# ML estimates for known or invented materials (not first-principles results)

[ML-r2SCAN+rVV10] trigonal Ge1 Si2 Te5 in No. 164: ωp = 2.3 eV